ML estimates for possibly hypothetical materials (not first-principles results):

- PtSc<sub>2</sub>S<sub>4</sub> (space group R-3m, #166): ML-r²SCAN+rVV10 optical absorption per unit volume of a small spherical particle in water between 400 and 700 nm 11 μm²/μm³
- HfTiNbPd (space group P-3m1, #164): ML-r2SCAN meta-GGA optical absorption per unit volume of a small spherical particle in water between 400 and 700 nm 15 μm²/μm³
- Mg<sub>2</sub>Cu<sub>4</sub>InGa<sub>3</sub> (space group Pmm2, #25): ML-r2SCAN meta-GGA optical absorption per unit volume of a small spherical particle in water between 400 and 700 nm 12 μm²/μm³
- EuTc<sub>2</sub> (space group Imma, #74): ML-r2SCAN meta-GGA optical absorption per unit volume of a small spherical particle in water between 400 and 700 nm 12 μm²/μm³
- Zr<sub>9</sub>Sc<sub>5</sub>Zn<sub>2</sub>Cu<sub>2</sub> (space group R3, #146): ML-r2SCAN meta-GGA optical absorption per unit volume of a small spherical particle in water between 400 and 700 nm 16 μm²/μm³
- Mg<sub>3</sub>Pd<sub>2</sub>Zn (space group P4/mmm, #123): ML-r2SCAN meta-GGA optical absorption per unit volume of a small spherical particle in water between 400 and 700 nm 18 μm²/μm³
- Sc<sub>2</sub>Mn<sub>2</sub>C<sub>3</sub> (space group P-6, #174): ML-r2SCAN meta-GGA optical absorption per unit volume of a small spherical particle in water between 400 and 700 nm 15 μm²/μm³
- Ba<sub>4</sub>AlZnSi<sub>2</sub>Ge<sub>2</sub> (space group P3m1, #156): ML-r2SCAN meta-GGA optical absorption per unit volume of a small spherical particle in water between 400 and 700 nm 13 μm²/μm³
- Cu<sub>7</sub>Al<sub>3</sub> (space group C2/m, #12): ML-r2SCAN meta-GGA optical absorption per unit volume of a small spherical particle in water between 400 and 700 nm 20 μm²/μm³
- LaZrCu6 (space group Pmm2): ML-r2SCAN meta-GGA optical absorption per unit volume of a small spherical particle in water between 400 and 700 nm 19 μm²/μm³
- Y<sub>3</sub>Th<sub>2</sub>Ge<sub>7</sub> (space group Cmmm, #65): ML-r2SCAN meta-GGA optical absorption per unit volume of a small spherical particle in water between 400 and 700 nm 14 μm²/μm³
- IrFeO (space group P-62m): ML-r2SCAN meta-GGA optical absorption per unit volume of a small spherical particle in water between 400 and 700 nm 12 μm²/μm³
- HfNb<sub>2</sub>AlC<sub>8</sub> (space group P6/mmm, #191): ML-r2SCAN meta-GGA optical absorption per unit volume of a small spherical particle in water between 400 and 700 nm 21 μm²/μm³
- Ca<sub>3</sub>In<sub>3</sub>Ru<sub>2</sub>Rh (space group Cmcm, #63): ML-r2SCAN meta-GGA optical absorption per unit volume of a small spherical particle in water between 400 and 700 nm 21 μm²/μm³
- YAu<sub>2</sub>Al<sub>2</sub> (space group P4/mbm, #127): ML-r2SCAN meta-GGA optical absorption per unit volume of a small spherical particle in water between 400 and 700 nm 17 μm²/μm³
- TlAgTe2 (space group I-42d): ML-r2SCAN meta-GGA optical absorption per unit volume of a small spherical particle in water between 400 and 700 nm 13 μm²/μm³
- MgNb<sub>2</sub> (space group P6/mmm, #191): ML-r2SCAN meta-GGA optical absorption per unit volume of a small spherical particle in water between 400 and 700 nm 13 μm²/μm³
- Ba<sub>14</sub>Gd<sub>7</sub>Cu<sub>9</sub>RhSeO<sub>48</sub> (space group I4/mmm, #139): ML-r2SCAN meta-GGA optical absorption per unit volume of a small spherical particle in water between 400 and 700 nm 15 μm²/μm³
- LaCu<sub>2</sub>GaSi (space group P4/nmm, #129): ML-r2SCAN meta-GGA optical absorption per unit volume of a small spherical particle in water between 400 and 700 nm 18 μm²/μm³
- TiNiAg<sub>2</sub> (space group I4/mmm, #139): ML-r2SCAN meta-GGA optical absorption per unit volume of a small spherical particle in water between 400 and 700 nm 12 μm²/μm³
- BaMgAu<sub>2</sub>Al (space group Imm2, #44): ML-r2SCAN meta-GGA optical absorption per unit volume of a small spherical particle in water between 400 and 700 nm 28 μm²/μm³
- Sc<sub>10</sub>Al<sub>2</sub>Co<sub>9</sub>Ru<sub>3</sub> (space group P4/mnc, #128): ML-r2SCAN meta-GGA optical absorption per unit volume of a small spherical particle in water between 400 and 700 nm 13 μm²/μm³
- CaAu<sub>6</sub>Ru<sub>6</sub> (space group Immm, #71): ML-r2SCAN meta-GGA optical absorption per unit volume of a small spherical particle in water between 400 and 700 nm 12 μm²/μm³
- Pt<sub>2</sub>Cu<sub>3</sub>Ge (space group Fmmm, #69): ML-r2SCAN meta-GGA optical absorption per unit volume of a small spherical particle in water between 400 and 700 nm 17 μm²/μm³
- Sc4Mg2PdSn (space group R-3m): ML-r2SCAN meta-GGA optical absorption per unit volume of a small spherical particle in water between 400 and 700 nm 19 μm²/μm³
- ScRhIrMg (space group I-4m2, #119): ML-r2SCAN meta-GGA optical absorption per unit volume of a small spherical particle in water between 400 and 700 nm 21 μm²/μm³
- Ti<sub>3</sub>Nb<sub>2</sub>Mn<sub>5</sub> (space group Fmmm, #69): ML-r2SCAN meta-GGA optical absorption per unit volume of a small spherical particle in water between 400 and 700 nm 11 μm²/μm³
- ScHf<sub>5</sub>N<sub>5</sub> (space group C2/m, #12): ML-r²SCAN+rVV10 optical absorption per unit volume of a small spherical particle in water between 400 and 700 nm 24 μm²/μm³
- VS4Mn (space group P4/mmm): ML-r2SCAN meta-GGA optical absorption per unit volume of a small spherical particle in water between 400 and 700 nm 14 μm²/μm³
- HgBiAs (space group R3m): ML-r²SCAN+rVV10 optical absorption per unit volume of a small spherical particle in water between 400 and 700 nm 8.6 μm²/μm³
- BaCu<sub>11</sub>Pd<sub>5</sub> (space group C2/m, #12): ML-r2SCAN meta-GGA optical absorption per unit volume of a small spherical particle in water between 400 and 700 nm 19 μm²/μm³
- Sr<sub>4</sub>Pd<sub>2</sub>Ag (space group Cm, #8): ML-r2SCAN meta-GGA optical absorption per unit volume of a small spherical particle in water between 400 and 700 nm 34 μm²/μm³